Learned estimates of DFT results for materials that may not exist (not first-principles results).

monoclinic Au5Cu3(PO4)4 in No. 15 / ML-r2SCAN+U / heat of formation: -1.4 eV per atom
amorphous SiO2/HfO2 with an oxide layer of 75% Sn and 25% Ta / ML-DFT (r2SCAN) (remark: a learned potential made the glass; this method failed a lab check; the HfO2 is largely crystalline) / ΔV_th: -0.09 V
glassy Si24Sb22Te6S48 / ML-hybrid DFT (HSE06) (remark: a learned potential made the glass) / predicted bandgap without tail states: 2.3 eV
ZnTe0.3125S0.6875/AlP0.0625As0.9375 heterojunction, strained to In0.25Al0.75As (001) / ML-HSE06 + SOC (remark: this method failed a lab check) / barrier height for holes going from ZnS0.6875Te0.3125 to AlAs0.9375P0.0625: -0.1 eV
Rb3Y2(AsO4)3 in Ia-3d / ML-DFT (r2SCAN) / shear modulus: 41 GPa
orthorhombic Au24Al7Zn in No. 44 / ML-DFT (r2SCAN) / K_0: 140 GPa
orthorhombic Nd2Bi2BHO8 in No. 62 / ML-DFT (r2SCAN) (remark: 4f levels left out) / predicted energy gap: 3.1 eV
cubic Li6O(PO4)Cl in No. 216, (110) surface plane / ML-DFT (r2SCAN) / ionisation energy: 5.9 eV